Machine-learning estimates, not calculations

CoAsS (100) covered by YSe (100)
functional: estimated r2SCAN+rVV10
remark: this method failed a lab check: work of separation
work of separation: 2.06 J/m²

Zn (0001) on a MgGa$_2$O$_4$ (001) (spinel structure) substrate
functional: estimated r2SCAN+rVV10
remark: this method failed a lab check: a work of adhesion's change between two substrates
work of separation: 0.57 J/m²

Cs$_2$HgO$_2$ (110) covered by Th (111)
functional: estimated r2SCAN+rVV10
remark: this method failed a lab check: work of separation
work of separation: 3 J/m²

NbTe$_4$ (100) covered by V$_2$C (111)
functional: estimated r2SCAN+rVV10
work of separation: 2.34 J/m²

Pm-3m HoRh(100) on R3m GeTe(11-20)
functional: estimated r2SCAN+rVV10
remark: this method failed a lab check: work of separation
work of separation: 2.85 J/m²

P63/mmc Cr2AlC(10-10) on I41/amd Sn(100)
functional: estimated r2SCAN+rVV10
work of separation: 1.49 J/m²

P6/mmm LaZn5(11-21) on R-3 NiTiO3(10-11)
functional: estimated r2SCAN+rVV10
remark: this method failed a lab check: work of separation
work of separation: 1.49 J/m²

Fm-3m TiC(100) on Pmmn CuTe(001)
functional: estimated r2SCAN+rVV10
work of separation: 0.52 J/m²

F-43m LiZnP(110) on Fm-3m GeTe(110)
functional: estimated r2SCAN+rVV10
work of separation: 0.79 J/m²

V$_2$C (110) covered by Ti (0001)
functional: estimated r2SCAN+rVV10
work of separation: 4.82 J/m²

AgSbF$_6$ (100) covered by MoP (10$\bar{1}$0)
functional: estimated r2SCAN+rVV10
remark: this method failed a lab check: work of separation
work of separation: 0.91 J/m²

Ta$_2$Ni (101) covered by Ru$_5$Si$_3$ (010)
functional: estimated r2SCAN+rVV10
work of separation: 5.52 J/m²

Al(001) on Sr-ended SrZrO3(101) (orthorhombic perovskite structure)
functional: estimated r2SCAN+rVV10
remark: this method failed a lab check: a work of adhesion's change between two substrates
work of separation: 1.07 J/m²

Ti$_3$Al (10$\bar{1}$0) covered by Cr (111)
functional: estimated r2SCAN+rVV10
work of separation: 3.69 J/m²

Gd$_2$BiO$_2$ (103) covered by MgB$_2$ (10$\bar{1}$1)
functional: estimated r2SCAN+rVV10
work of separation: 1.73 J/m²

TiAl$_3$ (001) covered by TiO (001)
functional: estimated r2SCAN+rVV10
work of separation: 2.3 J/m²

Im-3m Fe(100) on P-3m1 CaMg2Bi2(10-11)
functional: estimated r2SCAN+rVV10
remark: this method failed a lab check: work of separation
work of separation: 1.6 J/m²

Fm-3m Pt(110) on P42/mnm Bi2MgO6(110)
functional: estimated r2SCAN+rVV10
remark: this method failed a lab check: work of separation
work of separation: 2.5 J/m²

P6/mmm YSi2(10-10) on Fd-3m LaMg2(110)
functional: estimated r2SCAN+rVV10
work of separation: 2.24 J/m²

P6/mmm AlB2(0001) on Pm-3m Ti3InN(111)
functional: estimated r2SCAN+rVV10
work of separation: 5.47 J/m²

Cs$_2$PbCl$_6$ (110) covered by CsAuCl$_3$ (112)
functional: estimated r2SCAN+rVV10
work of separation: 0.16 J/m²

tetragonal BaTiO$_3$ (100) covered by TaIrTe$_4$ (001)
functional: estimated r2SCAN+rVV10
remark: this method failed a lab check: work of separation
work of separation: 0.45 J/m²

Rb$_2$CaH$_4$ (001) covered by CoSi (100)
functional: estimated r2SCAN+rVV10
remark: this method failed a lab check: work of separation
work of separation: 1.18 J/m²

TaSe$_3$ (001) covered by MgCu$_2$ (110)
functional: estimated r2SCAN+rVV10
work of separation: 1.61 J/m²